# Learned estimates of DFT results (not simulated directly)

We ran ML-r2SCAN meta-GGA on Mg2In2O5 in I-42m and found that its electron effective mass is 0.29 electron masses.
We ran ML-r2SCAN meta-GGA on TiGe4O10 in P-1 and found that its electron effective mass is 2.47 electron masses.